Machine-learning estimates, not calculations

As on Hf's site next to La on Zr's site in Hf0.5Zr0.5O2 in hafnia's polar orthorhombic form, with Hf and Zr in alternate (001) planes was studied in surrogate HSE06 (remark: shallow levels aren't counted), where its -2/-4 level relative to the VBM equals 4.91 eV. The Ag_Hf-W_Hf complex in HfO2 [Pca21] was studied in ML-HSE06 (remark: shallow levels aren't counted), where its transition level above valence band (-2/-3) equals 4.06 eV.